Compound; Theory; Remark; n-SBH [eV]
film of MoP(0001) on ZnSnP2(100); ML-r²SCAN+rVV10 with HSE06 band edges; this method failed a lab check; 1.12
Pnma IrGe(001) on P63/mmc MoS2(0001); ML-r²SCAN+rVV10 with HSE06 band edges; this method failed a lab check; 0.54